Estimates for ideal, clean interfaces

Co2Si(001) with an YGe3(010) overlayer by surrogate r2SCAN+rVV10 -> work of separation per unit area 3.2 J/m^2
La2O2S(01-11) with a tetragonal BaTiO3(100) overlayer by surrogate r2SCAN+rVV10 -> work of separation per unit area 1.5 J/m^2